{"compound": "film of TiN(001) on Al-terminated V2AlC(0001) (211 MAX structure)", "method": "ML-r²SCAN+rVV10", "remark": "this method failed a lab check", "W_adh (upper limit 2 × metal surface energy) [J m-2]": 1.61}
{"compound": "film of Cd(0001) on VSi2(11−21) (C40 structure)", "method": "ML-r²SCAN+rVV10", "remark": "this method failed a lab check", "W_adh (upper limit 2 × metal surface energy) [J m-2]": 0.92}
{"compound": "film of La(111) on NiSi(210) (MnP structure)", "method": "ML-r²SCAN+rVV10", "remark": "this method failed a lab check", "W_adh (upper limit 2 × metal surface energy) [J m-2]": 1.69}
{"compound": "film of Ga(010) on CeO2(111) (fluorite structure)", "method": "ML-r²SCAN+rVV10", "remark": "this method failed a lab check", "W_adh (upper limit 2 × metal surface energy) [J m-2]": 1.16}
{"compound": "film of Ni(001) on LaInO3(001) (orthorhombic perovskite structure)", "method": "ML-r²SCAN+rVV10", "remark": "this method failed a lab check", "W_adh (upper limit 2 × metal surface energy) [J m-2]": 2.13}
{"compound": "film of Ti(0001) on YF3(010) (β-YF3 structure)", "method": "ML-r²SCAN+rVV10", "remark": "this method failed a lab check", "W_adh (upper limit 2 × metal surface energy) [J m-2]": 0.99}
{"compound": "film of Pb(001) on ReO3(110) (rhenium trioxide structure)", "method": "ML-r²SCAN+rVV10", "remark": "this method failed a lab check", "W_adh (upper limit 2 × metal surface energy) [J m-2]": 0.59}
{"compound": "Os(0001) on PbO(001) (litharge structure)", "method": "ML-r²SCAN+rVV10", "remark": "this method failed a lab check", "W_adh (upper limit 2 × metal surface energy) [J m-2]": 1.07}
{"compound": "film of Cu3Au(111) on BaO(110) (rock salt structure)", "method": "ML-r²SCAN+rVV10", "remark": "this method failed a lab check", "W_adh (upper limit 2 × metal surface energy) [J m-2]": 1.05}
{"compound": "film of TiAl(101) on SrO(001) (rock salt structure)", "method": "ML-r²SCAN+rVV10", "remark": "this method failed a lab check", "W_adh (upper limit 2 × metal surface energy) [J m-2]": 1.05}
{"compound": "Pt3Sn(111) on ZrO2(111) (baddeleyite structure)", "method": "ML-r²SCAN+rVV10", "remark": "this method failed a lab check", "W_adh (upper limit 2 × metal surface energy) [J m-2]": 0.94}
{"compound": "film of Co(0001) on Al-terminated Nb2AlC(0001) (211 MAX structure)", "method": "ML-r²SCAN+rVV10", "remark": "this method failed a lab check", "W_adh (upper limit 2 × metal surface energy) [J m-2]": 4.06}
{"compound": "Nb(110) on RhSi(110) (FeSi structure)", "method": "ML-r²SCAN+rVV10", "remark": "this method failed a lab check", "W_adh (upper limit 2 × metal surface energy) [J m-2]": 4.00}
{"compound": "Pb(111) on OsO2(101) (rutile structure)", "method": "ML-r²SCAN+rVV10", "remark": "this method failed a lab check", "W_adh (upper limit 2 × metal surface energy) [J m-2]": 0.92}
{"compound": "film of Nb(110) on VN(001) (rock salt structure)", "method": "ML-r²SCAN+rVV10", "remark": "this method failed a lab check", "W_adh (upper limit 2 × metal surface energy) [J m-2]": 2.98}
{"compound": "film of Re(0001) on Hf-terminated SrHfO3(010) (orthorhombic perovskite structure)", "method": "ML-r²SCAN+rVV10", "remark": "this method failed a lab check", "W_adh (upper limit 2 × metal surface energy) [J m-2]": 1.54}